crystal  space group  case  theory  ionization energy [eV]
As2Te3  Cm, no. 8  (010) surface, from the bulk band edges  ML-hybrid DFT (HSE06)  4.95